Rough figures, taken from calculations and perturbed at random

approximate DFT-HSE06 run on monoclinic ZrO2 (space group P21/c), Al on Zr's site next to Si on Zr's site (remark: the host may rearrange around Al_Zr–Si_Zr(+1)) finished: (+1/0) level relative to the valence band maximum = 1.15 eV
approximate DFT-HSE06 run on cubic Y₂O₃, pair made of a Ca dopant on an Y site and a Ge dopant on an Y site (remark: the host may rearrange around Ca_Y(+1)) finished: pair binding energy (positive = bound) for Ca_Y⁺¹ + Ge_Y⁺¹ -> (Ca_Y-Ge_Y)⁺² = 0.75 eV
approximate DFT-HSE06 run on monoclinic HfO₂ (space group P2₁/c), pair made of an Al dopant on a Hf site and a F dopant on an O site finished: (+1/0) level relative to the valence band maximum = 0.59 eV
approximate DFT-HSE06 run on monoclinic Ga₂O₃, pair made of a Ca dopant on a Ga site and a Mg dopant on a Ga site finished: pair binding energy (positive = bound) for Ca_Ga⁻¹ + Mg_Ga⁻¹ -> (Ca_Ga-Mg_Ga)⁻² = -0.47 eV
approximate DFT-HSE06 run on wurtzite ZnO (space group P6₃mc), Al hopping between interstitial positions, triply positive (remark: In r2SCAN a form with the displaced host atom further from the guest, or the host further rearranged, lies up to 0.3 eV below the lowest compact form) finished: (0 0 1) in-plane migration barrier = 1.51 eV
approximate DFT-HSE06 run on c-In₂O₃, pair made of a Hf dopant on an In site and a Zn dopant on an In site finished: pair binding energy (positive = bound) for neutral pair from neutral constituents = 2.98 eV
approximate DFT-HSE06 run on alpha-quartz SiO₂ (space group P3₂21), P dopant on a Si site finished: (+1/-1) level relative to the valence band maximum = 5.95 eV
approximate DFT-HSE06 run on wurtzite GaN (space group P63mc), As on N's site next to Be on Ga's site (remark: As_N–Be_Ga(+4) can rearrange into a lower defect; As_N–Be_Ga(+4) has rearranged away from the named sites; As_N–Be_Ga(+4) may not be converged; As_N–Be_Ga can rearrange into a lower defect) finished: (+4/+2) level relative to the valence band maximum = -0.03 eV